These calculated values have been blurred a little, so none is exact.

Applied to F migration by the vacancy mechanism in Ga2O3 (C2/m, β-phase, on O's site, paired with a vacancy of O, charge +3) (remark: The guest and the vacancy have formal charges of one sign, so they may repel, and be kept together only by the definition), approximate HSE gives the peak energy of the highest guest-atom jump as 1.47 eV.
In approximate HSE, the peak energy of the highest guest-atom jump associated with the Sn–vacancy pair moving on the Al sublattice in corundum alumina (R-3c, doubly negative) (remark: 1 of the search's elastic bands or relaxations gave no result, which could hide a lower path) is about 1.51 eV.
Property: peak energy of the highest guest-atom jump; system: the In–vacancy pair moving on the Ga sublattice in gallium antimonide (GaSb) (triply negative); approximate r²SCAN value: 1.43 eV.
We consider the Cu–vacancy pair moving on the Ca sublattice in fluorite-type calcium fluoride (Fm-3m, doubly negative, unpaired electrons: 1), for which the approximate HSE peak energy of the highest guest-atom jump is 1.66 eV.
The approximate HSE value of the peak energy of the highest guest-atom jump for the Sn–vacancy pair moving on the La sublattice in hexagonal lanthanum oxide (P-3m1, doubly negative) is 1.30 eV.
In the case of S migration by the vacancy mechanism in BN (F-43m, zinc-blende, on N's site, paired with a vacancy of N, charge +2), the peak energy of the highest guest-atom jump from approximate HSE is about 5.61 eV.
With exchange and correlation described by approximate r²SCAN, the peak energy of the highest guest-atom jump for Cl migration by the vacancy mechanism in SnO (P4/nmm, tetragonal, on O's site, paired with a vacancy of O, charge +1) is about 0.79 eV.
Turning to vanadium migration by the vacancy mechanism in Co (P63/mmc, hcp, on Co's site, paired with a vacancy of Co), the approximate r²SCAN peak energy of the highest guest-atom jump amounts to 0.26 eV.
System: the N–vacancy pair moving on the As sublattice in ordered zinc-blende InGaAs2 (P-4m2, singly positive); functional: approximate HSE; peak energy of the highest guest-atom jump: about 2.66 eV.
For reference, the approximate r²SCAN peak energy of the highest guest-atom jump for the Ru–vacancy pair moving on the Ni sublattice in nickel (Ni) is about 1.3 eV.
The approximate HSE peak energy of the highest guest-atom jump for the P–vacancy pair moving on the N sublattice in aluminum nitride (AlN) (singly positive) is 3.53 eV.
Modelling the S–vacancy pair moving on the O sublattice in magnesium oxide (MgO) (doubly positive) with approximate r²SCAN, one finds that the peak energy of the highest guest-atom jump is 1.50 eV.
The peak energy of the highest guest-atom jump that approximate r²SCAN assigns to N migration by the vacancy mechanism in Y2O3 (Ia-3, bixbyite, on O's site, paired with a vacancy of O, charge -1) (remark: At the highest saddle the closed shell isn't the lowest electronic state) is about 2.44 eV.
